Predictions of a model fitted to DFT for materials that may not exist (not calculations)

We ran ML-r2SCAN and r2SCAN+rVV10 on Cs2Rb4Ni3Sb6 (space group No. 216) and found that its ε(0) is 13.4.
When the junction between GaSb and HgxCd1−xSe (x = 0.0625), strained to Al0.375Ga0.625Sb (001) is calculated with ML-HSE06 + spin-orbit coupling (remark: this method failed a lab check), the VBM of GaSb relative to Hg0.0625Cd0.9375Se is 1.34 eV.
When Cd2UO2(PO4)2 (space group No. 12) is calculated with ML-r2SCAN and HSE06, the ε(0) is 9.0.
We ran ML-DFT-HSE06 on MoO3 (space group No. 173) and found that its ε(0) is 14.8.
When ordered Rb1.5Na1.5Bi (space group No. 156) is calculated with ML-r2SCAN+rVV10, the CBM effective mass is 0.098 m_0.
When Ca8As2Se5 (space group No. 14) is calculated with ML-DFT-r2SCAN, the predicted energy gap is 1.41 eV.
We ran ML-r2SCAN+rVV10 on TmAgGeTe3 (space group P3m1) and found that its CBM effective mass is 0.51 m_0.
When Ti4BN3 (space group No. 13) is calculated with ML-DFT-r2SCAN, the modulus of rigidity is 189 GPa.